ML estimates for known or invented materials (not first-principles results):

Crystal, Symmetry, Functional, Result
MnRuRhPd, F-43m, ML-DFT-r2SCAN, unscreened plasma frequency 3.8 eV
Sr4Ca3Pt2, C2/m, ML-DFT-r2SCAN, unscreened plasma frequency 2.3 eV
Nb2Ni6B, Fm-3m, ML-DFT-r2SCAN, unscreened plasma frequency 3.2 eV
BaIn2Ga, Amm2, ML-DFT-r2SCAN, unscreened plasma frequency 3.6 eV
Sr2IrRu5, Cmcm, ML-DFT-r2SCAN, unscreened plasma frequency 3.3 eV
TiPdTe2, P4/mmm, ML-DFT-r2SCAN, unscreened plasma frequency 2.8 eV
Fe3BiP7Pt, P4mm, ML-DFT-r2SCAN, unscreened plasma frequency 2.8 eV
HfTaGa3Ru, I4mm, ML-DFT-r2SCAN, unscreened plasma frequency 2.7 eV
Mg2MnIn8, P-1, "ML-r²SCAN+rVV10, from the Fermi surface", ⟨ħω_p⟩ 4.7 eV
Hf3Pt, Cmcm, ML-DFT-r2SCAN, unscreened plasma frequency 2.7 eV
NaInSb, P-3m1, ML-r²SCAN+rVV10, unscreened plasma frequency 0.7 eV
Cu6SnSi, Pmm2, ML-DFT-r2SCAN, unscreened plasma frequency 6.9 eV